1. Cs3K8TlSn8Cl28 (P2_1/m, monoclinic): ML-r2SCAN+rVV10 hole mass 1.66 m_e
2. CuCoTiO4 (P4_122, tetragonal): ML-r2SCAN+U hole mass 6.6 m_e
3. Rb3SO4F (P-43m): ML-r2SCAN+rVV10 hole mass 7.0 m_e
4. Y2CrSbIr4O12 (P2_12_12, orthorhombic): ML-r2SCAN+U hole mass 3.3 m_e
5. RuOsP8 (P-31c, trigonal): ML-r²SCAN hole mass 0.46 m_e
6. K6Rb3AlGa2P6 (C2/c, monoclinic): ML-r2SCAN+rVV10 hole mass 3.6 m_e
7. Np2Tl6TeH2S10 (C2/c): ML-r²SCAN hole mass 2.15 m_e
8. CdIr2S4 (Fd-3m, cubic): ML-r2SCAN+rVV10, without spin-orbit coupling, averaged at 300 K, over all directions mean hole mass 1.84 mₑ
9. K3SmMg3Ge2Bi2O13 (C2/c, monoclinic): ML-r²SCAN hole mass 3.22 m_e
10. sodium orthoniobate (I-43m, cubic): ML-r²SCAN hole mass 8.5 m_e
11. ZnCo3O7·3H2O (R-3, rhombohedral): ML-r2SCAN+U+rVV10 hole mass 5.3 m_e
12. RbCu2I3 (Pbcn, orthorhombic): ML-r2SCAN+rVV10 hole mass 3.6 m_e
13. Cu2CdSiS4 (Pnma): ML-r2SCAN+rVV10 hole mass 1.36 m_e
14. C7H14MnO12 (P1, triclinic): ML-r2SCAN+U hole mass 15.7 m_e
15. Sr3MoO6 (Cmc2_1, orthorhombic): ML-r²SCAN hole mass 4.4 m_e
16. ZnCa3MnO8 (C2, monoclinic): ML-r2SCAN+U hole mass 6.6 m_e
17. YMnSbO (P4/nmm): ML-r²SCAN hole mass 0.50 m_e
18. Cs3Cl2Br (P-3m1, trigonal): ML-r2SCAN+rVV10 hole mass 5.5 m_e
19. Ag2MgSiTe4 (I-42m, tetragonal): ML-r2SCAN+rVV10 hole mass 0.59 m_e
20. Sr2YGaO5 (Cc): ML-r2SCAN+U hole mass 2.82 m_e
21. K2Li2ThO4 (R3m, rhombohedral): ML-r²SCAN hole mass 3.7 m_e
22. Na5BiH5 (C2/m, monoclinic): ML-r²SCAN hole mass 1.22 m_e
23. Na2BeNpTe4 (P2/m, monoclinic): ML-r2SCAN+rVV10 hole mass 0.89 m_e
24. C11H13CuBO6 (P2_1, monoclinic): ML-r2SCAN+rVV10 hole mass 13.1 m_e